| Compound | Symmetry | Method | Result |
|---|---|---|---|
| SrCa3TePd2 | P312 | ML-r2SCAN | plasma energy 1.97 eV |
| Ba2Sr3Ca3 | R32 | ML-r2SCAN | plasma energy 1.60 eV |
| Mn21Pd2B6 | Fm-3m | ML-r2SCAN | plasma energy 1.41 eV |
| Mo3NH2 | R-3m | ML-r²SCAN, from the Fermi surface | mean free-carrier plasma frequency ω_pl 5.60 eV |
| TeY5 | Cmmm | ML-r2SCAN | plasma energy 2.11 eV |
| Fe4MgAl5 | P4/mmm | ML-r2SCAN | plasma energy 2.88 eV |
| La3MgCdNiGe11Pt15 | Imm2 | ML-r2SCAN | plasma energy 2.70 eV |
| PdZr3S6 | R-3 | ML-r2SCAN | plasma energy 1.12 eV |
| Cr2Al3 | P4132 | ML-r²SCAN, from the Fermi surface | mean free-carrier plasma frequency ω_pl 1.80 eV |
| Pd7P2Sn | I4/mmm | ML-r2SCAN | plasma energy 4.43 eV |
| La3YGe2C | Immm | ML-r2SCAN | plasma energy 0.98 eV |
| SrRhGa4 | P4mm | ML-r2SCAN | plasma energy 5.18 eV |